Approximate values: calculated results with some random noise added.

With approximate r²SCAN+rVV10 with HSE06 band edges, the VBO (MoO₃ − Pr₂O₂Te) for Pr₂O₂Te(102) covered by MoO₃(100) (remark: 4f levels left out) is about -3.16 eV.
Modelling ZrSe₃(001) covered by CeO₂(110) with approximate r²SCAN+rVV10 with HSE06 band edges, one finds that the VBO (CeO₂ − ZrSe₃) is about -0.8 eV.
Question: For I4/mmm CaO2(001) on P2/c LuTaO4(11-1), what is the VBO (CaO₂ − LuTaO₄) in approximate r²SCAN+rVV10 with HSE06 band edges? Answer: about 0.84 eV.
Next is LuN(100) covered by SiO₂(001) (P4₃2₁2), where approximate r²SCAN+rVV10 with HSE06 band edges puts the VBO (SiO₂ − LuN) at about -4.5 eV.
Density functional theory with approximate r²SCAN+rVV10 with HSE06 band edges puts the VBO (Rb₂PtS₂ − Zn₂SnO₄) for Zn₂SnO₄(010) [spinel (110)] covered by Rb₂PtS₂(011) at 1.35 eV.
The VBO (MgSe₂ − SrMg₂Sb₂) obtained with approximate r²SCAN+rVV10 with HSE06 band edges for SrMg₂Sb₂(10-11) covered by MgSe₂(100) is about -1.08 eV.
For the VBO (ZnGa₂O₄ − Cu₂O) of Cu₂O(110) covered by ZnGa₂O₄(110), approximate r²SCAN+rVV10 with HSE06 band edges yields about -3.51 eV.
System: FeSe₂(001) covered by NbO₂(100); functional: approximate r²SCAN+rVV10 with HSE06 band edges; VBO (NbO₂ − FeSe₂): -0.6 eV.
Estimated VBO (SiGe − La₂Si₂O₇) for F-43m SiGe(110) on P21/c La2Si2O7(011) (approximate r²SCAN+rVV10 with HSE06 band edges): about 2.47 eV.
The predicted VBO (CrBr₃ − ZrO₂) for tetragonal ZrO₂(101) covered by CrBr₃(0001), using approximate r²SCAN+rVV10 with HSE06 band edges, is 0.2 eV.
The VBO (SiSe₂ − CuFeO₂) for CuFeO₂(01-12) covered by SiSe₂(010), according to approximate r²SCAN+rVV10 with HSE06 band edges, is -1.1 eV.
What does approximate r²SCAN+rVV10 with HSE06 band edges give for the VBO (GaN − SiO₂) of SiO₂(001) (P4₁2₁2) covered by hexagonal GaN(10-10)? about 1.36 eV.
Turning to R-3 ZnSnF6(01-12) on P-3m1 CaMg2As2(0001), the approximate r²SCAN+rVV10 with HSE06 band edges VBO (ZnSnF₆ − CaMg₂As₂) amounts to about -6.26 eV.
This section concerns YPO₄(100) covered by Sm₂O₂Te(101) (remark: 4f levels left out), whose VBO (Sm₂O₂Te − YPO₄) in approximate r²SCAN+rVV10 with HSE06 band edges is about 3.50 eV.
The VBO (BP − LiO) for LiO(0001) covered by BP(111)B, according to approximate r²SCAN+rVV10 with HSE06 band edges, is 0.69 eV.
